Approximate values from a learned model for possibly hypothetical materials

tetragonal FeGaGe (P4/nmm), v_Ga[0] center, μ_Ga at the Ga-rich limit; ML-r2SCAN; formation energy: 0.8 eV